Learned estimates of DFT results for known or invented materials:

Ba3PdSb2 in Pnma, #62 by ML-r2SCAN => shear modulus 18 GPa
MgAg4Zn8 in Pmm2 by ML-r2SCAN => shear modulus 32 GPa
Ge12H16CuFe2O8 in P-1, #2 by ML-r2SCAN+rVV10 => shear modulus 10 GPa
Na2LiTaS4 in P-42m, #111 by ML-r2SCAN+rVV10 => shear modulus 6 GPa
BaEuMn2Ag4O8 in P21/c, #14 by ML-r2SCAN+U => shear modulus 32 GPa
SrCaAgSn in P-3m1, #164 by ML-r2SCAN => shear modulus 19 GPa
CaPt2As in Pnma, #62 by ML-r2SCAN+rVV10 => shear modulus 39 GPa
Zr3Co2Ge3 in Pnma, #62 by ML-r2SCAN => shear modulus 86 GPa
Ni3Pd4Bi in Im-3m, #229 by ML-r2SCAN => shear modulus 43 GPa
Zr5Rh4 in P4/m, #83 by ML-r2SCAN => shear modulus 35 GPa
Y5CoTi4 in P4/mmm by ML-r2SCAN => shear modulus 34 GPa
Ca3PdSb3 in C2/m, #12 by ML-r2SCAN+rVV10 => shear modulus 25 GPa
Ta4ZrNb5 in P4/mmm, #123 by ML-r2SCAN => shear modulus 39 GPa
Co2Pd5TlMg2 in I4/mmm by ML-r2SCAN => shear modulus 48 GPa
AgHg2GaS4 in Pmn21, #31 by ML-r2SCAN => shear modulus 17 GPa
Ag3Ge2 in P-6m2, #187 by ML-r2SCAN => shear modulus 18 GPa
NpZn3As3 in R-3, #148 by ML-r2SCAN => shear modulus 38 GPa
Li6SbH2I in Fm-3m, #225 by ML-r2SCAN+rVV10 => shear modulus 25 GPa
Ta9Fe2Ir17 in P21/c, #14 by ML-r2SCAN => shear modulus 142 GPa
MnPt2Se6 in C2/m, #12 by ML-r2SCAN+rVV10 => shear modulus 21 GPa
Bi2La2Ga2O9 in Pbam, #55 by ML-r2SCAN+U => shear modulus 50 GPa
Pt2Ag2Be in P63/mmc by ML-r2SCAN => shear modulus 49 GPa
Ca2Ir4GaSi3 in P-4m2 by ML-r2SCAN => shear modulus 58 GPa
calcium orthotellurate in R-3, #148 by ML-r2SCAN+rVV10 => shear modulus 52 GPa